compound & symmetry & functional & second-order elastic constant C13 [GPa] \\
\hline
silver scandium sodium sulfide (AgScNaS3) & Pnma, #62 & ML-r2SCAN meta-GGA & 36 \\